Estimates for ideal, clean interfaces

| Crystal | Theory | Remark | Work of interfacial separation [J m-2] |
|---|---|---|---|
| cubic CsPbBr3(110) covered by W2C(010) | ML-r2SCAN+rVV10 | this method failed a lab check: work of separation | 1.6 |
| Cr3C2(001) covered by TiSb2(101) | ML-r2SCAN+rVV10 | - | 3.2 |
| AlInAs2(112) [zincblende (110)] covered by Pt2B(10-10) | ML-r2SCAN+rVV10 | this method failed a lab check: work of separation | 1.7 |
| WSe2(0001) covered by FeRh(110) | ML-r2SCAN+rVV10 | this method failed a lab check: work of separation | 0.9 |
| Os(10-10) covered by YRh2(110) | ML-r2SCAN+rVV10 | - | 4.6 |
| P63/mcm Zr5Ge3(10-10) on Im-3m W(110) | ML-r2SCAN+rVV10 | - | 4.9 |
| Nd2O3(01-11) covered by NiB(111) | ML-r2SCAN+rVV10 | this method failed a lab check: work of separation | 1.5 |
| TaB2(10-12) covered by FePt(001) | ML-r2SCAN+rVV10 | - | 4.4 |
| hexagonal MoTe2(0001) covered by RbTbS2(0001) | ML-r2SCAN+rVV10 | - | 0.2 |
| Bi2O2Te(101) covered by Bi2O2Se(101) | ML-r2SCAN+rVV10 | - | 1.2 |
| Ti5Se4(110) covered by Ti2AlC(0001) | ML-r2SCAN+rVV10 | - | 2.6 |
| P42/mnm Ti2N(111) on Pnma PtGe(011) | ML-r2SCAN+rVV10 | - | 3.2 |
| Fm-3m ScSb(100) on P63/mmc Ta3AlC2(0001) | ML-r2SCAN+rVV10 | - | 2.7 |
| PdCoO2(01-15) covered by ScAl3(100) | ML-r2SCAN+rVV10 | - | 3.9 |
| Pnma NiGe(011) on P-3m1 SrMg2As2(10-11) | ML-r2SCAN+rVV10 | this method failed a lab check: work of separation | 1.1 |
| Ba3P4(010) covered by HfTe2(0001) | ML-r2SCAN+rVV10 | this method failed a lab check: work of separation | 0.5 |
| Mg2SiO4(010) covered by Ni(100) | ML-r2SCAN+rVV10 | this method failed a lab check: work of separation | 1.4 |
| RbAlF4(001) covered by RbBr(100) | ML-r2SCAN+rVV10 | - | 0.2 |
| P42/mnm MoO2(101) on Pmc21 AlInN2(010) [wurtzite (10-10)] | ML-r2SCAN+rVV10 | this method failed a lab check: work of separation | 1.4 |
| Zn2SnO4(101) [spinel (111)] covered by ilmenite-type CaSnO3(01-12) | ML-r2SCAN+rVV10 | - | 1.7 |
| BiSe2(10-1) covered by RbTmS2(0001) | ML-r2SCAN+rVV10 | - | 0.6 |
| KCuO2(010) covered by TaNi2(110) | ML-r2SCAN+rVV10 | this method failed a lab check: work of separation | 0.3 |
| SmRh(100) covered by Ta(100) | ML-r2SCAN+rVV10 | - | 4.9 |
| CrB4(100) covered by CoGa(110) | ML-r2SCAN+rVV10 | - | 3.8 |